Approximate values: calculated results with some random noise added.

In approximate r2SCAN (Ansatz, on a learned potential's structure, mesh ang: 32), the segregation energy per defect associated with a (20-23) Ru grain boundary containing one O atom in each of interstitial voids 1 and 3 is -1.6 eV.
With exchange and correlation described by approximate HSE06, the segregation energy (from the interior of In0.5Al0.5As) for Mn in place of Al or In at the interface of In0.5Al0.5As on InP(001) (1.43×10¹⁴ per cm²) is 0.1 eV.
Approximate HSE06 valence band offset (InAs less GaSb) for the interface of InAs on GaSb(001): -0.47 eV.
Evaluating the energy relative to the main interface site (in place of Ge, in the interior of Ge) for substitutional Pb on Ge or Si sites at the Si0.5Ge0.5/Ge(001) interface (1.55×10¹⁴ atoms/cm²) (remark: the alloy is an ordered stand-in) with approximate r2SCAN gives 0.02 eV.
For the conduction offset (film less substrate) of a BaO2(001) (I4/mmm)/Ag2O3(010) (Fdd2) heterostructure, approximate r2SCAN+rVV10 with HSE06 band edges yields about 2.39 eV.
In approximate r2SCAN, the free energy of segregation to grain boundaries associated with Te in Al at 450 K is about -0.97 eV.
As for migration of the Al_Ti–Va_Ti pair in Ti (titanium) (P63/mmc, No. 194, hcp), the vacancy formation energy with approximate r2SCAN comes out at about 2.3 eV.
If approximate r2SCAN is used for a Va_Hf-Nb_Hf pair in monoclinic hafnium(IV) oxide (remark: Nb_Hf–v_Hf can rearrange into a lower defect), the resulting metastable transition level above valence band (-2/-3) is about 0.60 eV.
The table lists the approximate r2SCAN transition level above valence band (+5/+4) for a F_i-C_O pair in monoclinic hafnium(IV) oxide (remark: C_O–F_i(+5) can rearrange into a lower defect; C_O–F_i(+5) may not be converged; C_O–F_i(+4) can rearrange into a lower defect; C_O–F_i can rearrange into a lower defect) as about 0.01 eV.
Based on approximate r2SCAN, the top of the highest hop in which the guest moves for migration of the B_Sc–Va_Sc pair in Sc2O3 (scandium sesquioxide) (Ia-3, No. 206, bixbyite, triply negative) is estimated at about 2.00 eV.
For the junction between In0.25Al0.3125Ga0.4375N and AlxGa1−xN (x = 0.125), coherently strained to (0001)-oriented GaN, the electron barrier from the first layer into the second expected from approximate HSE06 + spin-orbit coupling is 0.68 eV.
The approximate r2SCAN+rVV10 with HSE06 band edges value of the valence offset (film less substrate) for a MoS2(0001) (R3m)/Si3N4(10-10) (P31c) heterostructure is -0.15 eV.
The approximate r2SCAN+rVV10 with HSE06 band edges electron barrier from the lower sheet into the upper for a ZrSSe/WS2 heterobilayer is about -1.07 eV.
With approximate PBE0, the transition level above valence band (0/-1) for a Zr_Al-Y_Al pair in α-aluminum(III) oxide is 7.2 eV.
